W(100)–single-layer PbI2 interface by ML-r2SCAN+rVV10 -> unrelaxed separation energy per unit area 2.56 J/m2
TiS2–single-layer PdS2 interface by ML-r2SCAN+rVV10 -> unrelaxed separation energy per unit area 0.27 J/m2
Au(100)–single-layer GaSe interface by ML-r2SCAN+rVV10 -> unrelaxed separation energy per unit area 0.55 J/m2
Pd(100)–single-layer MoSi2N4 interface by ML-r2SCAN+rVV10 -> unrelaxed separation energy per unit area 0.70 J/m2
ZrSiSe–single-layer HfS2 interface by ML-r2SCAN+rVV10 -> unrelaxed separation energy per unit area 0.25 J/m2
Cd(10-10)–single-layer MoSi2N4 interface by ML-r2SCAN+rVV10 -> unrelaxed separation energy per unit area 0.32 J/m2
Sb(0001)–single-layer InSe interface by ML-r2SCAN+rVV10 -> unrelaxed separation energy per unit area 0.23 J/m2
Ti3C2Cl2–single-layer MoSi2N4 interface by ML-r2SCAN+rVV10 -> unrelaxed separation energy per unit area 0.29 J/m2
Au(110)–single-layer BiOBr interface by ML-r2SCAN+rVV10 -> unrelaxed separation energy per unit area 0.45 J/m2
Ga(010)–single-layer α-In2Se3 (octahedral In down) interface by ML-r2SCAN+rVV10 -> unrelaxed separation energy per unit area 1.82 J/m2
ZrN(100)–single-layer phosphorene interface by ML-r2SCAN+rVV10 -> unrelaxed separation energy per unit area 1.40 J/m2
monolayer antimonene on NbN(100) by ML-r2SCAN+rVV10 -> unrelaxed separation energy per unit area 1.39 J/m2
Rh(100)–single-layer GaTe interface by ML-r2SCAN+rVV10 -> unrelaxed separation energy per unit area 1.64 J/m2
monolayer WSSe (S side down) on IrO2(110) by ML-r2SCAN+rVV10 -> unrelaxed separation energy per unit area 0.54 J/m2
RhTe2–single-layer HfS2 interface by ML-r2SCAN+rVV10 -> unrelaxed separation energy per unit area 0.26 J/m2
monolayer BiOBr on Zr(0001) by ML-r2SCAN+rVV10 -> unrelaxed separation energy per unit area 1.59 J/m2
NbN(100)–single-layer SnS2 interface by ML-r2SCAN+rVV10 -> unrelaxed separation energy per unit area 2.91 J/m2
TaS2–single-layer GeS interface by ML-r2SCAN+rVV10 -> unrelaxed separation energy per unit area 0.37 J/m2
Al(110)–single-layer HfSe2 interface by ML-r2SCAN+rVV10 -> unrelaxed separation energy per unit area 0.64 J/m2
CoSi2(111)–single-layer SnSe interface by ML-r2SCAN+rVV10 -> unrelaxed separation energy per unit area 0.94 J/m2
Ga(010)–single-layer h-BN interface by ML-r2SCAN+rVV10 -> unrelaxed separation energy per unit area 0.22 J/m2
Ru(10-11)–single-layer HfSe2 interface by ML-r2SCAN+rVV10 -> unrelaxed separation energy per unit area 1.45 J/m2
Ga(010)–single-layer GeSe interface by ML-r2SCAN+rVV10 -> unrelaxed separation energy per unit area 1.20 J/m2
Ti2CCl2–single-layer GeSe interface by ML-r2SCAN+rVV10 -> unrelaxed separation energy per unit area 0.27 J/m2